Machine-learning estimates, not calculations

Crystal & Method & Separation work [J m-2] \\
\hline
gallium(II) sulfide (0001) [P6₃/mmc] on top of carbon(100) [Fd3̄m] & estimated r2SCAN+rVV10 & 0.72 \\
P-3m1 Zr5Te6(10-10) on P63/mmc Zn(0001) & estimated r2SCAN+rVV10 & 0.72 \\
ThGe(100) [Fm3̄m] on top of tantalum nitride (101̄1) [P6̄m2] & estimated r2SCAN+rVV10 & 2.87 \\
Ru₂B₃(101̄2) [P6₃/mmc] on top of titanium aluminide (001) [P4/mmm] & estimated r2SCAN+rVV10 & 5.88 \\